# Neural-network predictions for real and hypothetical materials (not calculations)

With ML-r²SCAN+rVV10, we obtain for the (100) surface of Bi5AgS8 (C2) an ionisation energy of 5.12 eV.
With ML-r²SCAN, we obtain for the BaSrCeZrO6 (1-12) surface (P-1, triclinic) an ionisation energy of 5.50 eV.